Eu4OBr6 (P2/c), at 300 K by ML-r2SCAN+rVV10 => percentage contribution of four-phonon processes to the scattering of heat-carrying phonons 12.6
NaCd4Cu7Ge4Se16 (Cm), 300 K by ML-r2SCAN => lattice thermal conductivity κL for 100 nm grains 0.89 W m-1 K-1
Sn6SiSe3S2 (C2/m) by ML-r2SCAN+rVV10 => Re(ε) at 633 nm 10.4
LiLaTiS4 (P1) by ML-r2SCAN shifted to the HSE06 gap => Abbe value 7.5
LaBi26MnTe18S3 (R3) by ML-r2SCAN+rVV10 => abs(P(EF)) 23.6 %
La2Hf6Ti3Re9As12Pd3 (Cmm2) by ML-r2SCAN => stiffness matrix element C13 113 GPa
Sc6AsTe5 (C2/m) by ML-r2SCAN+rVV10 => average interband dielectric loss factor ε″ over the 800–2500 nm band 16.5
CaLaPd (C2/m) by ML-r2SCAN => Young's modulus (Y) 35.8 GPa
Ca2AgTeO6 (I4/m), (130) surface, from the bulk band edges by ML-HSE06 => electron affinity χ 4.94 eV
GdLu7PbO14 (Cmce), 300 K by ML-r2SCAN+U => median relaxation time τ of the heat carriers 27.3 ps
ZnBeSe2 (Pmc21), 300 K by ML-r2SCAN => lattice thermal conductivity κL for 100 nm grains 8.2 W m-1 K-1
LuSiBO5 (P21/c) by ML-r2SCAN+U shifted to the HSE06 gap => long-wavelength index of refraction 1.74
CsRb2K2TcO6 (C2/m) by ML-r2SCAN => energy distance from the lowest conduction band to the next 0.27 eV
cubic antiperovskite Ba3BiN, La-for-Ba substitution (La_Ba), in the growth limit that most favours this defect by ML-r2SCAN+rVV10 with HSE06 band edges (remark: further charges may be stable) => defect formation energy of the 0 charge state for EF at the valence band edge 0.08 eV
Sr4PrO(BO3)3 (Cm) by ML-r2SCAN => sum of IR intensities 13529 km/mol
Hf3Cu3Zr8 (Immm) by ML-r2SCAN => root mean square (RMS) electron velocity on the Fermi surface 2.30 ×10⁵ m/s
Li4PdGa (C2/m) by ML-r2SCAN => reflectance at 633 nm 79.5 %
BiNi3B (Pm-3m) by ML-r2SCAN => average speed of sound 2.24 km/s
Y3GaAs (Pnma) by ML-r2SCAN+rVV10 => speed of sound (transverse waves) 2.78 km/s
Ge/InAsP (75% P) heterojunction on a (110) InP substrate by ML-HSE06 + spin-orbit coupling => estimated energy gap of the second layer 1.12 eV
SnSe (Pnma) by ML-r2SCAN => r2SCAN band gap before spin-orbit correction 0.82 eV
ordered Rb9MgSb3.5P1.5 (P-6m2) by ML-r2SCAN+rVV10 => in-plane electron effective mass m*ab 0.54 m₀
PaHfCrO6 (P-31c) by ML-r2SCAN+U shifted to the HSE06 gap => Abbe value 30.6
SrNb2O3(PO4)2 (C2/c) by ML-HSE06 => reflectance in the transparent region below the gap 0.090